Estimated by a model fitted to DFT

1. Fddd TiSi2(010) on Fm-3m SrF2(111): ML-r2SCAN+rVV10 (remark: this method failed a lab check: work of separation) work of interfacial separation 0.55 J m⁻²
2. hexagonal AlN(0001)A/6H SiC(0001)A junction: ML-r2SCAN+rVV10 work of interfacial separation 4.97 J m⁻²
3. orthorhombic TiSi(210)/face-centered cubic Th(100) junction: ML-r2SCAN+rVV10 work of interfacial separation 2.42 J m⁻²
4. Pm-3m HoRh(110) on R-3m SnSb2Te4(0001): ML-r2SCAN+rVV10 (remark: this method failed a lab check: work of separation) work of interfacial separation 1.63 J m⁻²
5. cubic HoTl(111)/rhombohedral PtTe(0001) junction: ML-r2SCAN+rVV10 work of interfacial separation 1.8 J m⁻²
6. orthorhombic BaPd(010)/cubic LaTe(100) junction: ML-r2SCAN+rVV10 work of interfacial separation 0.79 J m⁻²
7. hexagonal WC(112̄0)/cubic CoAl(110) junction: ML-r2SCAN+rVV10 work of interfacial separation 4.19 J m⁻²
8. Pnnm NiSb2(101) on P6/mmm TaB2(10-12): ML-r2SCAN+rVV10 work of interfacial separation 2.35 J m⁻²
9. P6/mmm SrAg5(10-10) on P-3m1 Ni2In3(0001): ML-r2SCAN+rVV10 work of interfacial separation 1.89 J m⁻²
10. hexagonal AlB₂(101̄2)/tetragonal AuI(001) junction: ML-r2SCAN+rVV10 (remark: this method failed a lab check: work of separation) work of interfacial separation 0.41 J m⁻²
11. cubic HfRu(110)/orthorhombic ZrSi(010) junction: ML-r2SCAN+rVV10 work of interfacial separation 3.52 J m⁻²
12. P6/mmm YB2(10-10) on I41md TaP(103): ML-r2SCAN+rVV10 work of interfacial separation 3.62 J m⁻²
13. NaCl-type TbAs(100)/tetragonal Ba₂SnO₄(001) junction: ML-r2SCAN+rVV10 (remark: this method failed a lab check: work of separation) work of interfacial separation 1.08 J m⁻²
14. body-centered cubic Nb(111)/B2 PrHg(111) junction: ML-r2SCAN+rVV10 work of interfacial separation 2.62 J m⁻²
15. Ti-terminated Ti₂SC(0001)/CuAu(101) interface: ML-r2SCAN+rVV10 (remark: this method has passed no lab check, and failed one on pairs that react) work of separation (WoS) 3.91 J m⁻²
16. tetragonal Y₂BiO₂(001)/tetragonal Cu₂ZnGeS₄(110) junction: ML-r2SCAN+rVV10 (remark: this method failed a lab check: work of separation) work of interfacial separation 2.33 J m⁻²
17. P213 RuGe(100) on P213 OsSi(100): ML-r2SCAN+rVV10 work of interfacial separation 4.93 J m⁻²
18. tetragonal Nb₅Si₃(100)/cubic LuPd(110) junction: ML-r2SCAN+rVV10 work of interfacial separation 2.95 J m⁻²
19. TiSi₂(010) [Fddd]/hcp Er(0001) junction: ML-r2SCAN+rVV10 work of interfacial separation 3.07 J m⁻²
20. hexagonal MgB₂(101̄1)/rhombohedral Sr₂NI(101̄4) junction: ML-r2SCAN+rVV10 (remark: this method failed a lab check: work of separation) work of interfacial separation 0.85 J m⁻²
21. cubic PdCu₃(111)/hexagonal LaGa₂(0001) junction: ML-r2SCAN+rVV10 work of interfacial separation 3.04 J m⁻²
22. P63/mmc WB2(10-12) on P63/mmc V2AlC(0001): ML-r2SCAN+rVV10 work of interfacial separation 5.21 J m⁻²
23. P63/mcm Hf5Ge3(10-10) on Im-3m W(100): ML-r2SCAN+rVV10 work of interfacial separation 5.31 J m⁻²
24. P42/mnm MoO2(101) on R-3m PdCoO2(01-15): ML-r2SCAN+rVV10 work of interfacial separation 2.03 J m⁻²